## bilayer ZrBiTe
ML-r2SCAN+rVV10 results
remark: this method failed a lab check
energy per unit area required to separate the layers: 0.42 J/m2

## TlTaOBr4 [C2], at 300 K
ML-r2SCAN+rVV10 results
κL (isotopically pure): 1.1 W m-1 K-1

## amorphous Ta62Ti22Si16 oxide
ML-r2SCAN results
remark: a learned potential made the glass
formation energy per atom (ΔEf): -2.9 eV atom⁻¹

## CaMg4Si3 [P4/mmm], (001) surface
ML-r2SCAN results
surface formation energy: 0.9 J/m2

## GdMnInSiAu₂Se₆ [No. 11]
ML-r2SCAN and r2SCAN+rVV10 results
clamped-ion dielectric permittivity ε(∞): 9

## Nb3Cl8O2F [C2/m], at 300 K
ML-r2SCAN+rVV10 results
κL (isotopically pure): 3.0 W m-1 K-1

## Er₄Mg₂Te₇Se [No. 11], v_Mg center, under the most favorable growth conditions for the defect
ML-r2SCAN+rVV10 with HSE06 band edges results
remark: further charges may be stable
formation energy with the Fermi level at midgap: 0.8 eV

## largely disordered Hf3Rh on amorphous Al2O3
ML-r2SCAN results
remark: a learned potential made the glass; this method failed a lab check
effective work function: 3.6 eV

## amorphous Si₆₆Se₃₄ (at.%)
ML-r2SCAN+D3 results
remark: a learned potential made the glass
formation energy per atom (ΔEf): -0.3 eV atom⁻¹

## Th3Au3Ge4 [I-43d], at 300 K
ML-r2SCAN results
κL (isotopically pure): 2.2 W m-1 K-1

## β-Ga₂O₃(100)/NbC interface
ML-r2SCAN results
interfacial energy: 0.6 J/m2

## Li₇BiS₂ [No. 62], neutral v_S center, sulfur chemical potential at its upper limit
ML-r2SCAN+rVV10 results
formation energy: 5.1 eV

## PtNiHf₂ [No. 225]
ML-r2SCAN results
ρ(300 K): 40 μΩ·cm

## amorphous In₈Ge₄Te₈₈ (at.%)
ML-r2SCAN+rVV10 results
remark: a learned potential made the glass
density ρ: 5.7 g/cm³

## amorphous Nb46La23Mg20Ge11 oxide
ML-r2SCAN+rVV10 results
remark: a learned potential made the glass
formation energy per atom (E_form): -3.0 eV atom⁻¹

## SrMg₂S₃ [No. 164], O_S center
ML-HSE06 results
remark: further charges may be stable
(0/-1) charge transition level above the VBM: 3.8 eV

## cubic Ni(111) on top of orthorhombic RuB₂(001), fit 2
ML-r2SCAN+rVV10 results
remark: this method failed a lab check
work per unit area to separate the interface into two free surfaces: 4.1 J/m2

## K(110) on Mo-ended MoC(0001) (tungsten carbide structure)
ML-r2SCAN+rVV10 results
remark: this method failed a lab check
reversible work per unit area to separate the interface into two free surfaces: 1.0 J/m2

## hafnium metal (Hf) [No. 139], isolated Ti solute atom
ML-r2SCAN results
enthalpy of solution from the pure element: 0.3 eV

## CsCd₂InS₄ [No. 121], v_Cs center
ML-r2SCAN+rVV10 with HSE06 band edges results
remark: further charges may be stable
(0/-1) charge transition level above the VBM: 0.5 eV

## Hf₃NiC₂ [No. 150]
ML-r2SCAN results
ΔHf: -0.8 eV atom⁻¹

## ZnBr₂·H₂O [No. 62]
ML-HSE06 results
estimated band gap: 5.0 eV

## CaPd₃O₄ [No. 223], (111)-oriented surface
ML-r2SCAN results
surface formation energy: 1.5 J/m2

## La₅As₄Sb [No. 71]
ML-r2SCAN+rVV10 results
shear modulus G: 42 GPa

## amorphous Si₀.₇₂Zr₀.₁₈W₀.₁O₁.₁₂N₀.₆₆
ML-r2SCAN+rVV10 results
remark: a learned potential made the glass
density ρ: 3.8 g/cm³

## AgNiSbS₃ [No. 19], Pm_Ni center
ML-r2SCAN with HSE06 band edges results
remark: further charges may be stable; 4f levels left out
(+1/0) charge transition level above the VBM: 1.3 eV

## amorphous Si₀.₇₉B₀.₂₁O₁.₁₃N₀.₅₁
ML-r2SCAN results
remark: a learned potential made the glass
static k value: 4.8

## Li2ZnCoS3 [Cc]
ML-HSE06+D3 results
estimated band gap: 3.2 eV

## MgHg₂S₃ [No. 44], Fe_Hg center
an ML model of the study of a defect (r2SCAN+rVV10, against HSE06's band edges, with one trapped carrier's self-interaction removed) results
remark: further charges may be stable
defect formation energy for a midgap Fermi level, minimized over the allowed atomic chemical potentials: 0.1 eV

## Y8GaSn2 [C2/m]
ML-r2SCAN results
plasma frequency ωp: 1.7 eV

## Sc₂SnS₄ [No. 119], (100)-oriented surface
ML-r2SCAN+rVV10 results
ionisation energy: 5.0 eV

## orthorhombic Ag₃PS₄(010) with a cubic SrZrO₃(100) overlayer
ML-r2SCAN+rVV10 with HSE06 band edges results
barrier height for holes going from SrZrO₃ to Ag₃PS₄: -0.8 eV